The (130) surface plane of orthorhombic Sc3Te (Cmcm, #63) was studied in ML-r2SCAN, where its work function equals 3.3 eV. The (11-21) surface plane of hexagonal Ca6RhGa2 (P-62m, #189) was studied in ML-r2SCAN, where its work function equals 2.9 eV. The (120) surface of Ti3TaRe2 (Cmmm) was studied in ML-r2SCAN, where its work function equals 4.0 eV. The (100) surface plane of orthorhombic CaGe2C (Pbam, #55) was studied in ML-r2SCAN, where its work function equals 3.8 eV. The (001) surface of LaPd2As2 (P4/mmm) was studied in ML-r2SCAN, where its work function equals 2.5 eV. The (10-1) surface plane of monoclinic Dy3Y2S7 (C2/m, #12) was studied in ML-r2SCAN, where its work function equals 3.5 eV. Within ML-r2SCAN, the (11-20) surface plane of rhombohedral NaTaB3 (R-3m, #166) is found to have a work function of 3.7 eV. Within ML-r2SCAN, the (2-1-12) surface plane of trigonal Si6Zr3NbSn6 (P312, #149) is found to have a work function of 4.2 eV. Within ML-r2SCAN, the (10-1) surface plane of monoclinic Ce2Sm3Sn4 (P2_1/c, #14) is found to have a work function of 3.3 eV. Within ML-r2SCAN+rVV10, the (110) surface plane of cubic GaCuAl2 (Fm-3m, #225) is found to have a work function of 4.4 eV. The (010) surface plane of monoclinic Ta4BSe5 (C2/m, #12) was studied in ML-r2SCAN+rVV10, where its work function equals 5.0 eV. The (001) surface of WFe4AlB2 (I4/mcm) was studied in ML-r2SCAN, where its work function equals 4.3 eV. Within ML-r2SCAN+rVV10, the (001) surface plane of monoclinic CsRb4Bi4 (C2/m, #12) is found to have a work function of 2.0 eV. The (10-10) surface of ZrC (P63/mmc) was studied in ML-r2SCAN, where its work function equals 3.5 eV. Within ML-r2SCAN+rVV10, the (012) surface of Th2PdV3 (Fmmm) is found to have a work function of 3.5 eV. The (113) surface of Sc3SiC (Cmcm) was studied in ML-r2SCAN, where its work function equals 3.4 eV.